triclinic Ca3 Cr1 Ni4 O32 S8 (No. 2)
functional: ML-r2SCAN+U
hole mass: 28.3 m_e

Cs2LuAsO4 (P21/m)
functional: ML-HSE06
electronic permittivity: 3.09

Dy7Ga8O19F7 (R3)
functional: ML-HSE06
remark: 4f levels left out
predicted band gap: 5.69 eV

BeRu/amorphous HfO₂
functional: ML-r2SCAN
remark: a learned potential made the glass
unrelaxed work of separation: 2.98 J/m²

film of PdGa₅ on In₂AsP(110)
functional: ML-r2SCAN with HSE06 band edges
remark: this method failed a lab check
electron barrier: 0.05 eV

amorphous Ga17Ge11Te72
functional: ML-r2SCAN+rVV10
remark: a learned potential made the glass
formation energy: -0.08 eV/atom

P2/c MgWO4(010) on C2/c Ta2O5(100)
functional: ML-r2SCAN+rVV10 with HSE06 band edges
valence offset (film less substrate): -0.33 eV

Si0.71875Ge0.28125/Si0.9375Sn0.0625 on Si0.5Ge0.5(001)
functional: ML-HSE06 + SOC
remark: this method failed a lab check
electron barrier from the first layer into the second: -0.10 eV

amorphous SiO₁.₂₂N₀.₅₂ on top of Si
functional: ML-r2SCAN with hybrid band edges
remark: a learned potential made the glass; this method failed a lab check
electron barrier: 2.57 eV

triclinic Rb1 S1 Se2 Sn1(001) (No. 2)
functional: ML-r2SCAN+rVV10
ionization energy: 4.75 eV

Fm-3m Al(100) on Pm-3m PbTiO3(100)
functional: ML-r2SCAN+rVV10
remark: this method failed a lab check
work of separation: 1.63 J/m²

monolayer ZrNCl on a Rh(111) electrode
functional: ML-r2SCAN+rVV10 with HSE06 band edges
remark: this method failed a lab check
electron barrier: 0.25 eV